Estimates, from a fitted model

The standard ML-estimated ε_0 of PbZr$_{0.9}$Ti$_{0.1}$O$_{3}$ is 119.
The standard ML-estimated specific electrical resistance of Sc3Pd10B2Rh3 is 27 microhm-centimetres.
The standard ML-estimated bandgap of KCa$_{2}$BBr$_{2}$O$_{3}$ is 6.6 eV.
The standard ML-estimated volume per atom of Ba$_{2}$SmNbS$_{6}$ is 25.1 Å³.
The standard ML-estimated bandgap of Tl3As0.99Sb0.01S3 is 1.9 eV.
The standard ML-estimated thermal conductivity of YTlZnSe3 is 0.56 W/(m K).
The standard ML-estimated fusion temperature of HfSc is 2125 kelvin.
The standard ML-estimated Debye temperature θ_D of Hg0.9Zn0.1Br is 116 K.